Calculated results with some random noise added

[approximate HSE06] wurtzite AlN, Hf on Al's site next to interstitial H: energy released by the reaction Hf_Al(0) + H_i(-1) → Hf_Al–H_i(-1) = 0.73 eV
[approximate HSE06] rutile GeO2, Sb on the Ge site next to Si in place of one Ge atom: neutral-state association energy = 0.05 eV
[approximate HSE06] wurtzite GaN, Fe atom occupying a Ga site paired with an extra, interstitial F atom (remark: Fe_Ga–F_i can rearrange into a lower defect): energy of the 0/-1 transition above the valence band top = 0.6 eV
[approximate HSE06] Hf0.5Zr0.5O2 in hafnia's polar orthorhombic form, with Hf and Zr in alternate (001) planes, Al on Zr's site next to Si on Hf's site (remark: the host may rearrange around Al_Zr–Si_Hf(+1); the host may rearrange around Al_Zr–Si_Hf(+2)): position of the +2/+1 level above the VBM = 0.66 eV
[approximate HSE06] baddeleyite-type HfO2, Si_Hf substitution next to titanium at a hafnium site: binding energy (positive if they attract) (between neutral defects) = 0.08 eV
[approximate HSE06] monoclinic ZrO2, Y replacing a Zr atom beside substitutional Mg on the Zr sublattice: binding energy for E_F pinned at mid-gap = -0.16 eV
[approximate HSE06] β-Ga2O3, mobile interstitial Fe [+3], unpaired electrons: 5: migration energy (along [0 1 0]) = 0.47 eV
[approximate HSE06] C in Fd-3m, interstitial Sn atom [0], diamond-cubic, unpaired electrons: 2 (remark: If the spin changes on the way, to 0 unpaired electrons, the barrier in r2SCAN could be as low as 5.76 eV; If the spin changes on the way, to 0 unpaired electrons, the barrier in HSE06 could be as low as 5.79 eV; In r2SCAN, in the smaller cell, this record's own spin lies at only 5.92 eV at the highest saddle of the path with 0 unpaired electrons): long-range migration barrier (in all three dimensions) = 7.27 eV
[approximate HSE06] 4H-SiC, vacancy of C next to a vacancy of Si (remark: v_Si can rearrange into a lower defect): fixed-charge binding energy for v_C(0) + v_Si(-1) → v_C–v_Si(-1) = 3.54 eV
[approximate HSE06] zinc-blende GaAs, complex of Be substituting for Ga and a missing Ga atom (remark: Be_Ga–v_Ga can rearrange into a lower defect): transition level below conduction band (-1/-2) = 0.58 eV
[approximate HSE06] In2O3, interstitial La atom in charge state +3, bixbyite: migration barrier (in all three dimensions) = 2.1 eV
[approximate HSE06] 2H-WSe2 in P63/mmc, V_Se vacancy next to the selenium vacancy: binding energy for E_F pinned at the valence band's top = 0.61 eV
[approximate HSE06] InGaZnO4 in P2/m, Al on Zn's site next to a vacancy of Zn, an ordered alloy (remark: the host may rearrange around Al_Zn–v_Zn(+2); a lower state of Al_Zn–v_Zn(+2) may be missing; the host may rearrange around v_Zn(+1); a lower state of v_Zn(+1) may be missing): binding energy (positive if they attract) (Fermi level at the valence band's top) = 0.33 eV
[approximate HSE06] alpha-quartz SiO2 in P3221, 1NN complex of a single B atom replacing Si with a single Cu interstitial (remark: the host may rearrange around B_Si–Cu_i(-2)): transition level above valence band (0/-2) = 6.68 eV
[approximate HSE06] zircon-type HfSiO4, Ti_Hf-Y_Hf pair: neutral-state association energy = -0.23 eV
[approximate HSE06] zinc-blende AlAs in F-43m, Si on Al's site next to a vacancy of As (remark: Si_Al–v_As can rearrange into a lower defect): 0/-1 thermodynamic level (from VBM) = 1.6 eV
[approximate HSE06] alpha-Al2O3 in R-3c, N on O's site next to a vacancy of Al (remark: N_O–v_Al can rearrange into a lower defect; v_Al can rearrange into a lower defect): binding energy of the neutral pair = 3.82 eV
[approximate HSE06] GaSb-I, Si_Sb-H_i complex: binding energy in the neutral charge state = 1.43 eV
[approximate r2SCAN] BN, interstitially diffusing H [+1], zinc-blende: kinetic barrier to long-range diffusion (in all three dimensions) = 0.8 eV
[approximate r2SCAN] CaF2 in Fm-3m, Sn(i) with charge +2, fluorite-type (remark: r2SCAN's barrier changed by -0.37 eV from the smaller supercell to the larger, so it may not be converged in the cell's size): rate-limiting migration barrier (in all three dimensions) = 3.3 eV
[approximate HSE06] WS2, -1 state of Br_i, bulk 2H (remark: r2SCAN's barrier changed by -0.40 eV from the smaller supercell to the larger, so it may not be converged in the cell's size): migration energy (within the (0 0 1) plane) = 1.23 eV
[approximate HSE06] bixbyite Y2O3, Ge_Y-H_i complex (remark: some electrons of Ge_Y–H_i(-4) may be the host's own): location of ε(-2/-4) above the valence band edge = 4.96 eV
[approximate r2SCAN] orthorhombic Si2N2O, interstitial Cr atoms with charge +2, unpaired electrons: 4: migration barrier (along [0 0 1]) = 0.3 eV
[approximate HSE06] wurtzite ZnO in P63mc, Cu-on-Zn substitution with N at a site normally held by O as its nearest neighbour: complex binding energy with E_F at mid-gap = 0.3 eV